Output of a DFT surrogate (not calculations):

ML-HSE06 run on H18C13SN2Cl2 [C2], (001) surface, from the bulk band edges finished: valence band maximum below the vacuum level = 5.67 eV
ML-r²SCAN run on BeSO3·H2O [P212121] finished: electronic dielectric constant = 2.43
ML-RPBE run on Nb3N3Te [I-43m], (100) surface finished: RPBE-calculated adsorption energy E_ads for CO = -0.76 eV
ML-r2SCAN with HSE06 band edges run on Ba2H3PdPtSb [P-1, #2], C substituting for Sb (remark: further charges may be stable) finished: (0/−) defect level above the top of the valence band = 0.46 eV
ML-r²SCAN run on benitoite-type KMgO9P3(0001) slab finished: E_surf = 0.84 J/m²
ML-r2SCAN+rVV10 run on Mo2C(101) grown on ZnSnAs2(100) (remark: this method failed a lab check) finished: work of separation W_sep = 2.76 J/m²
ML-r²SCAN run on AgBS2 [R-3m, #166] finished: predicted VBM–CBM gap = 1.64 eV
ML-r²SCAN run on Mn [P4_132, #213], dilute limit of Al doping finished: heat of solution ΔH_sol from the pure element = -0.66 eV
an ML model of a calculation of effective masses (r2SCAN on HSE06's structure, without spin-orbit coupling) run on H24Au3C16NO6 [P2_1, #4] finished: average effective mass of holes = 4.7 m_0
ML-r2SCAN+rVV10 run on CuAuTe4 [P2/c], neutral Cu vacancy, Cu-rich finished: E_f = 0.54 eV
ML-r²SCAN run on Ir alloyed with Hg (T = 600 K) finished: intergranular segregation free energy = -0.99 eV
ML-r²SCAN run on La8Hf9MoB36 (lanthanum hafnium molybdenum boride) [R-3m, #166] finished: modulus of elasticity in shear = 176 GPa